Surrogate-model predictions

Q: What does surrogate r2SCAN+rVV10 give for L12-ordered CuAu3(111) on orthorhombic Ni2Si(001)?
A: The work of interfacial separation is 2.84 J m⁻².

Task: estimate the surrogate r2SCAN+rVV10 result for hexagonal YSi2(11-20) on tetragonal Y2BiO2(101).
Answer: work of interfacial separation 1.17 J m⁻²

Task: estimate the surrogate r2SCAN+rVV10 result for La(001)/TiC(001) (rock salt type) (remark: this method has passed no lab check, and failed one on pairs that react).
Answer: work of separation (WoS) 2.17 J m⁻²

Task: estimate the surrogate r2SCAN+rVV10 result for stannite-type Ag2ZnSnS4(110) on emplectite BiCuS2(001).
Answer: work of interfacial separation 0.59 J m⁻²

Task: estimate the surrogate r2SCAN+rVV10 result for B1 HoAs(100) on B1 HoS(100).
Answer: work of interfacial separation 0.97 J m⁻²

Q: What does surrogate r2SCAN+rVV10 give for cubic TiRu(110) on rhombohedral NaScO2(10-14) (remark: this method failed a lab check: work of separation)?
A: The work of interfacial separation is 1.41 J m⁻².

Q: What does surrogate r2SCAN+rVV10 give for cubic MgAl2O4(100) on tetragonal PbClF(001)?
A: The work of interfacial separation is 1.09 J m⁻².

Q: What does surrogate r2SCAN+rVV10 give for Fm-3m Cu(111) on Pmc21 ScAlN2(110) [wurtzite (10-10)] (remark: this method failed a lab check: work of separation)?
A: The work of interfacial separation is 1.86 J m⁻².